Machine-learning estimates, not calculations

According to estimated r2SCAN+rVV10, tetragonal WSi2 (110) deposited on cubic CdTe (111)B (remark: this method failed a lab check: work of separation) has a work of separation W_sep of 1.46 J/m^2. At the estimated r2SCAN+rVV10 level, Pm-3m LaMg(100) on I41/a SrMoO4(101) (remark: this method failed a lab check: work of separation) shows a work of separation W_sep of 1.25 J/m^2. At the estimated r2SCAN+rVV10 level, Pm-3m Pd3Sn(100) on P21/c Pt5Se4(001) shows a work of separation W_sep of 2.14 J/m^2. According to estimated r2SCAN+rVV10, hexagonal BaAg5 (11-21) deposited on tetragonal Nb5Te4 (110) has a work of separation W_sep of 1.1 J/m^2. According to estimated r2SCAN+rVV10, P4/nmm ZrSiS(001) on Fm-3m Co2FeAl(111) has a work of separation W_sep of 1.82 J/m^2. At the estimated r2SCAN+rVV10 level, rhombohedral RbHoS2 (0001) deposited on rhombohedral RbNdS2 (0001) shows a work of separation W_sep of 1.2 J/m^2. At the estimated r2SCAN+rVV10 level, Pm-3m TbZn(100) on I4/mcm Ta5Si3(110) shows a work of separation W_sep of 3.62 J/m^2. According to estimated r2SCAN+rVV10, cubic PdCu3 (111) deposited on cubic K2Pt (111) (remark: this method failed a lab check: work of separation) has a work of separation W_sep of 1.45 J/m^2. According to estimated r2SCAN+rVV10, cubic ZrN (100) deposited on β-Mn-type Mo3Al2C (100) has a work of separation W_sep of 2.77 J/m^2. According to estimated r2SCAN+rVV10, CrB-type NiB (010) deposited on kesterite Cu2ZnGeTe4 (100) (remark: this method failed a lab check: work of separation) has a work of separation W_sep of 1.25 J/m^2. At the estimated r2SCAN+rVV10 level, rhombohedral Al2O3 (0001) deposited on cubic CdTe (111)B shows a work of separation W_sep of 0.94 J/m^2. According to estimated r2SCAN+rVV10, hexagonal NbSi2 (0001) deposited on rhombohedral KHoS2 (0001) (remark: this method failed a lab check: work of separation) has a work of separation W_sep of 0.31 J/m^2. According to estimated r2SCAN+rVV10, tetragonal Ba3In2O6 (001) deposited on cubic CaS (100) has a work of separation W_sep of 1.26 J/m^2. At the estimated r2SCAN+rVV10 level, Fm-3m Co(111) on Fm-3m Pd(111) shows a work of separation W_sep of 3.93 J/m^2. At the estimated r2SCAN+rVV10 level, cubic HoTe (100) deposited on cubic BaZrO3 (110) (remark: this method failed a lab check: work of separation) shows a work of separation W_sep of 1 J/m^2. At the estimated r2SCAN+rVV10 level, I41/amd ThSiO4(110) on Pmn21 Cu2MgSiSe4(110) shows a work of separation W_sep of 0.83 J/m^2. At the estimated r2SCAN+rVV10 level, I4/mmm Sr4P2O(101) on R-3m KLaTe2(0001) shows a work of separation W_sep of 0.74 J/m^2. At the estimated r2SCAN+rVV10 level, perovskite Ti3AlN (110) deposited on rock-salt KH (100) (remark: this method failed a lab check: work of separation) shows a work of separation W_sep of 1.28 J/m^2. According to estimated r2SCAN+rVV10, R3m GeTe(11-20) on P21/m TiS3(001) has a work of separation W_sep of 0.35 J/m^2. According to estimated r2SCAN+rVV10, NaCl-type HoS (100) deposited on fcc Ac (100) has a work of separation W_sep of 1.52 J/m^2. At the estimated r2SCAN+rVV10 level, TiSi2 (010) (Cmcm) deposited on L12 NbIr3 (100) shows a work of separation W_sep of 5.27 J/m^2. According to estimated r2SCAN+rVV10, orthorhombic Ti6Ge5 (010) deposited on orthorhombic BaNb2O6 (010) (remark: this method failed a lab check: work of separation) has a work of separation W_sep of 1.19 J/m^2. According to estimated r2SCAN+rVV10, La (111) on a Mo2C (110) substrate (remark: this method has passed no lab check, and failed one on pairs that react) has a work of separation W_sep of 3.34 J/m^2. According to estimated r2SCAN+rVV10, monoclinic Hf2Te (001) deposited on half-Heusler YNiSb (110) (remark: this method failed a lab check: work of separation) has a work of separation W_sep of 1.33 J/m^2.